Estimated by a model fitted to DFT

Q: What does ML-estimated r²SCAN+rVV10 give for F-43m AlP(111)A on Fm-3m CaF2(111)?
A: The work of separation is 1.14 J/m².

Q: What does ML-estimated r²SCAN+rVV10 give for Pm (0001) covered by TbZn (111)?
A: The work of separation is 2.28 J/m².

Q: What does ML-estimated r²SCAN+rVV10 give for SrHBr (001) covered by MgAu (100) (remark: this method failed a lab check: work of separation)?
A: The work of separation is 0.34 J/m².

Task: estimate the ML-estimated r²SCAN+rVV10 result for Cu3Sn (021) covered by Mg (0001).
Answer: work of separation 1.73 J/m²